Output of a DFT surrogate for possibly hypothetical materials:

We ran ML-r2SCAN+rVV10 on BaTlSb<sub>2</sub> [P4/nmm] and found that its reflectance at 450 nm is 46.9 %. We ran ML-r2SCAN meta-GGA on Zr10Ir3Bi3O2 [P-62m] and found that its reflectance at 450 nm is 47.6 %. We ran ML-r2SCAN meta-GGA on Sr2Fe3ZnAs4 [P-4m2] and found that its reflectance at 450 nm is 37.9 %. When Tb<sub>3</sub>Cu<sub>8</sub>Te<sub>9</sub>P<sub>3</sub> [Pnma] is calculated with ML-r2SCAN meta-GGA, the reflectance at 450 nm is 40.2 %. When Mg<sub>3</sub>Mo<sub>2</sub>Al<sub>9</sub> [Immm] is calculated with ML-r2SCAN meta-GGA, the reflectance at 450 nm is 56.1 %. When Hf2CoPd3Al2 [P3m1] is calculated with ML-r2SCAN meta-GGA, the reflectance at 450 nm is 45.1 %. We ran ML-r2SCAN+rVV10 on CaSbTe2Br [P4/nmm] and found that its reflectance at 450 nm is 40.9 %. When Ga<sub>4</sub>Y<sub>3</sub>In [I4/mmm] is calculated with ML-r2SCAN meta-GGA, the reflectance at 450 nm is 59.4 %. When Nb5W2 [I4/mmm] is calculated with ML-r2SCAN meta-GGA, the reflectance at 450 nm is 56.3 %. We ran ML-r2SCAN meta-GGA on Sr<sub>2</sub>Pt<sub>5</sub>Zn<sub>4</sub> [Fmmm] and found that its reflectance at 450 nm is 53.0 %. We ran ML-r2SCAN meta-GGA on TaFe15 [Cmmm] and found that its reflectance at 450 nm is 52.2 %. We ran ML-r2SCAN+rVV10 on CaLaTe<sub>2</sub> [R-3m] and found that its reflectance at 450 nm is 19.2 %.